Estimates, from a fitted model

ML-estimated bandgap [electronvolts]
GeSeS: 2.6
SrAg0.95Na0.05SF: 2.7
zinc cadmium nitride Zn0.9Cd0.1N: 1.7
NaGd0.1Ce0.9S3: 2.1
cesium lithium gold chloride Cs2LiAuCl6: 2.0
holmium iridium oxide Ho3IrO7: 0.8
NaSbPt2S6: 1.4
CsSb0.9Y0.1S2O8: 4.6
MgGeP2: 2.1
Sr2.8Ge0.2O4: 3.6
KMn2BS3Br2: 3.3
YClS: 3.8
strontium gallium sulfide SrGa2S4: 4.0
rubidium tantalum zinc oxide RbTaZnO4: 4.7
GaO16P3Pr2Sr4: 6.1
ordered Li0.5Na1.5O: 4.1
rubidium indium silver bromide Rb2InAgBr6: 2.4
Na2.95Ag0.05TaB0.076O4.115: 4.0
AlCrSe3: 1.3
Bi1.89Sb0.11YO4Cl: 2.4
orthorhombic barium lanthanum chromium oxide Ba2LaCrO5 [Fmmm, No. 69]: 2.4
BaSb2Bi2O9: 3.0
Zr0.75Hf0.25O2: 5.1
Cs2SnI2.2Br3.8: 1.9
ScAs0.2P0.8O4: 6.4
lanthanum beryllium phosphide LaBe3P3: 0.45
Cs0.8K0.2ClO3: 7.6
strontium holmium telluride SrHo2Te4: 1.5
tin aluminum oxide Sn0.3Al0.7O2: 5.4
CsHoBe0.1Cd0.9Te3: 1.8
zinc cadmium selenide Zn0.96Cd0.04Se: 2.6
Nd2IrSe2O10: 3.0